Estimates, from a fitted model

Each compound, then its ML-estimated thermal conductivity [W/(m K)]
Nb3S7F 2.49
K5GeP3 1.25
Y0.81La0.19 10.7
Ta0.9Re0.1 28.7
TaBi3O7 0.97
FeBiSe2O 1.44
Zr0.6Ti0.4CoSb 12.1
B0.92Al0.08AsH4NO4F 1.25
CuIr1.17Pt0.83Se4 2.05
RbCo2HP2O8 2.30
KEuSe2 1.95
BaAsSe3 0.69
Cs2Mg2Pb3F12 0.76
Mg3Ir2O7 8.9
PrTb3S6 1.46
Cs2.4Rb0.6Sc2Br9 0.483
AgMg2Sn 46.5
Sn3Pd2Se4 4.21
K3Ho2I9 0.52
B2Se3 8.7
FeMnP0.77Si0.23 4.98
PrOs4Sn12 5.7
Cs2SnF6 1.68
K4PbCl6 (space group R-3c) 0.67